What's the ML-estimated lattice thermal conductivity of Cu0.9Li0.1CdInSe3? It's 4.09 W/(m K).
// Ga7Sb3As4 (F-43m): ML-estimated lattice thermal conductivity is 22.7 W m⁻¹ K⁻¹